Machine-learning estimates for known or invented materials

We ran ML-r²SCAN with HSE06's shift on tin-germanium-antimony-selenium glass (7 at.% Sn, 28 at.% Ge, 26 at.% Sb and 39 at.% Se) (remark: a learned potential made the glass; this method failed a lab check) and found that its predicted Tauc optical gap is 0.50 eV.

We ran ML-DFT-r2SCAN on tetragonal ordered Ga0.2Al0.8Rh (P4/mmm, no. 123) and found that its shear modulus is 108 GPa.